Predictions of a model fitted to DFT for real and hypothetical materials (not first-principles results).

crystal, space group, system, functional, result
AuAs, P3, (10-11) surface, an ML model of the study of adsorption in HSE06+D4 (starting from r²SCAN's structures), HSE06-D4 adsorption energy of CO -0.54 eV
Y3ZnAl3Si2(10-10), "P-62m, hexagonal", -, ML-DFT-r2SCAN, r²SCAN adsorption energy of H2O -0.99 eV